Machine-learning estimates for materials that may not exist:

We ran ML-DFT (r2SCAN) on SrCaYNi9Ge(211) [No. 111] and found that its energy of adsorption of OH (r²SCAN meta-GGA) is -1.79 eV.
We ran an ML model of the study of adsorption in HSE06 (starting from r2SCAN's structures) on Al2WO6(110) [No. 136] and found that its adsorption energy E_ads of OH calculated with the HSE06 hybrid functional is 1.34 eV.